Surrogate-model predictions

* ZnSe (space group F-43m), C migration by the interstitial mechanism, zinc-blende, charge -2: ML-estimated HSE06 hybrid DFT migration barrier 1.11 eV
* sapphire (Al2O3), Ge_Al-Nb_Al pair: ML-predicted HSE06 hybrid DFT (remark: shallow levels aren't counted) charge-state transition level (3-/2-) referenced to the VBM 7.65 eV
* HfZrO4 (space group Pc), Cu on Hf's site next to Mg on Zr's site, an ordered alloy: ML-HSE06 hybrid DFT pair binding energy (energy released on pairing) for (Cu_Hf–Mg_Zr)^• from Cu_Hf^× + Mg_Zr^• 1.25 eV
* 4H-SiC (space group P63mc, no. 186), vacancy-mediated N diffusion on the C sublattice, +3 charge state: ML-estimated r2SCAN meta-GGA migration barrier 4.46 eV
* InGaZnO4 (space group P2/m, no. 10), Hf_In-K_i pair, an ordered alloy: ML-HSE06 hybrid DFT pair binding energy (energy released on pairing) for (Hf_In–K_i)^•• from Hf_In^• + K_i^• -0.21 eV
* tetragonal ZrO2 (space group P42/nmc, no. 137), vanadium hopping between interstitial positions, +2 charge state: ML-estimated r2SCAN meta-GGA migration barrier 2.38 eV
* β-Ga2O3 (space group C2/m), B on Ga's site next to Na on Ga's site: ML-predicted HSE06 hybrid DFT pair binding energy (energy released on pairing) for (B_Ga–Na_Ga)′′ from B_Ga^× + Na_Ga′′ 0.48 eV
* wurtzite AlN (space group P63mc, no. 186), As_N-C_i pair: ML-HSE06 hybrid DFT pair binding energy (energy released on pairing) for (As_N–C_i)^• from As_N^× + C_i^• 0.9 eV